Task: estimate the ML-DFT (r2SCAN) result for orthorhombic barium orthogermanate (Ba₂GeO₄) (space group Imma).
Answer: electron effective mass 0.44 m_e

Q: What does ML-r2SCAN+U give for trigonal Sr₂MnTiO₅ (space group P-31m)?
A: The K_0 is 126 GPa.

Task: estimate the ML-r2SCAN+U and HSE06 result for Ni3VO5 (space group Cm).
Answer: static dielectric constant ε_0 14.8

Task: estimate the ML-DFT (r2SCAN) result for a Mo₃Sc/amorphous ZrO₂ stack (remark: a learned potential made the glass).
Answer: unrelaxed W_ad 3.87 J m-2

Q: What does ML-DFT (r2SCAN) give for the orthorhombic RbGd₂CuS₄(001) surface (space group Cmcm) (from the bulk band edges)?
A: The E_vac − E_VBM is 4.46 eV.

Q: What does ML-r2SCAN+rVV10 with HSE06 band edges give for the fcc Ag(110)/cubic Ar(110) interface (remark: this method failed a lab check)?
A: The electron Schottky barrier is 3.27 eV.

Task: estimate the ML-DFT (r2SCAN) result for V_{Al}× in tetragonal Ta₅Al₃ (space group I4/mcm) (Al-rich).
Answer: ΔE_f 3.08 eV

Q: What does ML-DFT (r2SCAN) give for Cs3Pu3Sn3BAs (space group P63mc)?
A: The heat of formation is -0.51 eV atom⁻¹.

Task: estimate the ML-r2SCAN+rVV10 result for the cubic Mg₂Sn(111)/cubic YH₂(111) interface (remark: this method failed a lab check).
Answer: work of separation 0.94 J m-2

Task: estimate the ML-r2SCAN+rVV10 result for the BaF₂(110)–La(111) interface (remark: this method failed a lab check).
Answer: work of separation 0.69 J m-2

Q: What does ML-r2SCAN+rVV10 give for V_{Te}× in orthorhombic Zn₄Cd₄Te₇S (space group P222₁) (Te-rich)?
A: The ΔE_f is 2.68 eV.

Q: What does ML-r2SCAN+rVV10 with HSE06 band edges give for the bcc W(100)/zircon-type ZrSiO₄(110) interface, lattice match 2 (remark: this method failed a lab check)?
A: The electron Schottky barrier is 1.59 eV.

Q: What does ML-r2SCAN+U give for the monoclinic SnMoO₄(110) surface (space group P2₁/c)?
A: The E_vac − E_VBM is 6.03 eV.

Q: What does ML-r2SCAN+rVV10 give for In₂O₃-ZnO-Ga₂O₃ glass (molar ratio 30:57.1:12.9) (remark: a learned potential made the glass)?
A: The Young's modulus is 102 GPa.

Q: What does ML-DFT (r2SCAN) give for a single Pd ↔ Y site swap in monoclinic Y₅PdSe₄ (space group C2/m) (charge: 0)?
A: The defect formation energy E_form of a closely spaced antisite pair is 4.31 eV.

Q: What does ML-DFT (r2SCAN) give for a largely disordered Sc/amorphous Al₂O₃ stack, with 7 O/nm² at the interface (remark: a learned potential made the glass; this method failed a lab check)?
A: The eWF is 3.11 eV.